Estimated by a model fitted to DFT

* 4H-SiC, copper hopping between interstitial positions, q = 0: ML-predicted r2SCAN migration barrier 1.14 eV
* m-HfO2, lutetium–magnesium defect pair (Lu_Hf–Mg_Hf): estimated HSE06 association energy (> 0 is attractive) for (Lu_Hf–Mg_Hf)⁻¹ formed from Lu_Hf⁻¹ + Mg_Hf⁰ 0.4 eV